Cu2ZnGeSe4(001) (I-42m)/MgH2(110) (P42/mnm) heterostructure
functional: ML-r2SCAN+rVV10 with HSE06 band edges
valence offset (film less substrate): 2.79 eV

orthorhombic AgLa2Se in Cmcm
functional: ML-r2SCAN
plasma frequency: 2.89 eV

orthorhombic AgYSeS in Cmm2, at 300 K
functional: ML-r2SCAN+rVV10
isotopically pure lattice thermal conductivity: 1.42 W/(m K)

cubic Ga7Sc in Fm-3m
functional: ML-PBEsol + SOC
resistivity at 300 K: 18.2 μΩ cm

In0.5Al0.1875Ga0.3125P–ZnSe heterointerface, pseudomorphic on GaP(001)
functional: ML-HSE06 + SOC
remark: this method failed a lab check
hole barrier from the first layer into the second: 0.33 eV

orthorhombic Ga2Co3Ge2 in Immm
functional: ML-r2SCAN+rVV10
formation energy: -0.10 eV/atom

a-Tb0.5Sc0.5O0.91Ge0.39 in contact with 4H-SiC
functional: ML-r2SCAN with hybrid band edges
remark: a learned potential made the glass; this method failed a lab check; 4f levels left out
electron barrier: -0.01 eV

trigonal Pt2CoFe in P-3
functional: ML-r2SCAN
plasma frequency: 5.54 eV

triclinic CaB6V4O20 in P-1, boron on the calcium site (B_Ca)
functional: ML-HSE06
remark: further charges may be stable
transition level above valence band (+1/0): 2.52 eV

Zr3Zn2Ni3Sb4Ir in R3m
functional: ML-r2SCAN
shear modulus: 55 GPa

monoclinic SrS2(10-1) surface in C2/c
functional: ML-r2SCAN
ionization potential: 5.01 eV

tetragonal Pt6MnMo in P4/mmm
functional: ML-r2SCAN
formation energy: -0.40 eV/atom